Values estimated by a neural network for materials that may not exist (not simulated directly)

crystal, space group, case, method, result
gold bismuth antimonide (Au3Bi2Sb), Cmcm, (010) surface, ML-RPBE, RPBE adsorption energy of HCOO -0.38 eV
CaMg3In8O16, Pc, (011) surface, an ML model of the study of adsorption in HSE06 (starting from r2SCAN's structures), HSE06-calculated hydrogen adsorption energy ΔE_H -0.74 eV
copper rhodium oxide (CuRh2O4), Fd-3m, (100) surface, an ML model of the study of adsorption in HSE06 (starting from r2SCAN's structures), HSE06-calculated fluorine adsorption energy ΔE_F 0.09 eV
TbNiAs4, I4/mmm, (103) surface, an ML model of the study of adsorption in HSE06+D4 (starting from r2SCAN+rVV10's structures), E_ads(S) from HSE06+D4 -1.15 eV
Fe, P63/mmc, (0001) surface, "ML-BEEF-vdW, on RPBE's structures", energy of adsorption E_ad of oxygen at the BEEF-vdW level -1.09 eV
cerium indium nitride (Ce5In2N7), C2/m, (131) surface, an ML model of the study of adsorption in HSE06+D4 (starting from r2SCAN's structures), E_ads(H) from HSE06+D4 -0.84 eV
(10-11)-oriented AlB2-type beryllium diboride surface, -, -, ML-RPBE, RPBE ΔE_ads(*C) 2.94 eV
ReRu2Ir5, Pmm2, (152) surface, ML-r2SCAN, ΔE_NH3* (r2SCAN) -1.35 eV
Pd2V5Mo2N6, P3m1, (10-13) surface, ML-RPBE, RPBE ΔE_ads(*H) -0.66 eV
lutetium cobalt boride (Lu2CoB6), P6/mmm, (11-21) surface, an ML model of the study of adsorption in HSE06 (starting from r2SCAN's structures), HSE06-calculated fluorine adsorption energy ΔE_F -2.14 eV
(103)-oriented intermetallic NbPdBi surface, I4/mmm, -, an ML model of the study of adsorption in HSE06 (starting from r2SCAN's structures), HSE06-calculated nitrogen adsorption energy ΔE_N -1.06 eV
CsFeMoO5, P3121, (10-10) surface, an ML model of the study of adsorption in HSE06 (starting from r2SCAN's structures), HSE06-calculated fluorine adsorption energy ΔE_F 1.35 eV
MoGaGe, Fdd2, (130) surface, ML-r2SCAN, ΔE_H* (r2SCAN) -0.44 eV
(001)-oriented S4Au3In surface, I4/mmm, -, ML-RPBE, RPBE ΔE_ads(*N) 1.86 eV
(22-41)-oriented intermetallic InNi3SnW surface, P-6, -, ML-RPBE, RPBE adsorption energy of CO -1.62 eV
thulium rhodium arsenide (Tm2Rh3As), R-3m, (01-12) surface, ML-r2SCAN, ΔE_CH3* (r2SCAN) 0.07 eV
(001)-oriented Si3Ir3PdRh2 surface, P4/nmm, -, an ML model of the study of adsorption in HSE06 (starting from r2SCAN's structures), ΔE_ads(CO) at the HSE06 level -1.52 eV
zirconium osmium germanide (ZrOsGe), Pnma, (210) surface, an ML model of the study of adsorption in HSE06 (starting from r2SCAN+rVV10's structures), HSE06-calculated oxygen adsorption energy ΔE_O -1.00 eV
(100)-oriented SSb3 surface, Im-3, -, ML-RPBE, RPBE ΔE_ads(*H) 0.29 eV
(100)-oriented spinel MnNi2O4 surface, -, -, ML-RPBE, RPBE ΔE_ads(*H) -0.95 eV
La12Ni6Hg, Im-3, (100) surface, ML-RPBE, RPBE ΔE_ads(*H) -0.69 eV
iridium manganese silicide (Ir2MnSi), I4/mcm, (101) surface, ML-RPBE, RPBE ΔE_ads(*N) 0.19 eV
(001)-oriented intermetallic Pd3Sr surface, Pmmn, -, "ML-BEEF-vdW, on RPBE's structures", energy of adsorption E_ad of oxygen at the BEEF-vdW level 0.65 eV
radium gallium nitride (Ra3GaN3), P6_3/m, (11-21) surface, ML-RPBE, RPBE adsorption energy of COOH -1.14 eV
CmP, Fm-3m, (100) surface, ML-RPBE, RPBE ΔE_ads(*H) 0.01 eV
(120)-oriented NaLi3Sc4Bi4N12 surface, Pmn2_1, -, ML-r2SCAN, ΔE_H* (r2SCAN) -1.72 eV
zirconium titanium carbide (ZrTi2C3), P-3m1, (01-12) surface, ML-r2SCAN, ΔE_C* (r2SCAN) 2.00 eV
lithium selenide (LiSe2), Pa-3, (111) surface, ML-RPBE, RPBE adsorption energy of OH 0.68 eV
TiLaSi, Cmcm, (010) surface, an ML model of the study of adsorption in HSE06+D4 (starting from r2SCAN+rVV10's structures), E_ads(O) from HSE06+D4 -2.05 eV
(20-1)-oriented intermetallic Fe2Ni6Ga surface, C2/m, -, ML-r2SCAN, ΔE_O* (r2SCAN) -0.29 eV
(001)-oriented C4H6FeO6 surface, P2_12_12_1, -, ML-RPBE, RPBE ΔE_ads(*H) 0.40 eV
(001)-oriented TbRuAsO surface, P4/nmm, -, ML-RPBE, RPBE ΔE_ads(*H) -0.56 eV